Rough figures, taken from calculations and perturbed at random

1. 4H-SiC [P63mc], silicon substituting for carbon beside scandium on the silicon site: approximate HSE06 +1/0 transition level relative to the CBM (downward) 2.28 eV
2. α-GaN, nitrogen vacancy beside a Ge_Ga substitution: approximate HSE06 distance of the +2/+1 level below the conduction band 0.89 eV
3. Hf0.5Zr0.5O2 in hafnia's polar orthorhombic form, with Hf and Zr in alternate (001) planes, N_O-N_O complex: approximate HSE06 energy of the +1/-2 transition below the conduction band bottom 3.33 eV
4. zinc-blende GaP [F-43m], O atom occupying a P site paired with a V_Ga vacancy: approximate HSE06 CBM-referenced depth of ε(-1/-2) 1.86 eV
5. quartz (SiO2) [P3221], As_Si-Ga_Si complex: approximate HSE06 energy of the +1/0 transition below the conduction band bottom 6.95 eV
6. α-Al2O3 [R-3c], Ca replacing an Al atom beside Ca replacing an Al atom: approximate HSE06 charge transition level (0/-1) below the conduction band minimum 6.93 eV
7. wurtzite AlN, nearest-neighbour pair of the V_Al defect and the Hf-on-Al substitution: approximate HSE06 ε(+1/0) measured down from the conduction band edge 4.2 eV
8. c-Si, 1NN complex of the Ga_Si substitutional defect with B at a site normally held by Si: approximate HSE06 E_C − ε(-1/-2) 0.66 eV
9. beta-Ga2O3 [C2/m], complex of F on the O site and an extra, interstitial O atom: approximate HSE06 (remark: the host may rearrange around F_O–O_i(+2); the host may rearrange around F_O–O_i(+1)) depth of the +2/+1 level below the CBM 2.93 eV